Properties predicted by machine learning for materials that may not exist (not calculations)

compound	space group	functional	bulk elastic modulus [GPa]
Al2HfPt2Au	R3m	ML-DFT-r2SCAN	167
TlGa3Sb4	Cm	ML-r2SCAN+rVV10	49.6
SrPdBi2	P4/nmm	ML-DFT-r2SCAN	46.9
ZnAlTiN3	Aem2	ML-DFT-r2SCAN	179
BaMg(TeO3)2	C2/m	ML-r2SCAN+U+rVV10	40.9
Hf2NiInGe2	P-4m2	ML-DFT-r2SCAN	128
RbSi	I41/acd	ML-DFT-r2SCAN	17.3
Ti3Be8CN8O4	Cm	ML-DFT-r2SCAN	199
MgRhPdCu	P4mm	ML-DFT-r2SCAN	147
MgScInS4	Imma	ML-DFT-r2SCAN	74
Ni2AgSi4	R-3m	ML-DFT-r2SCAN	145
Ba5YMn3MoO15	P1	ML-r2SCAN+U	115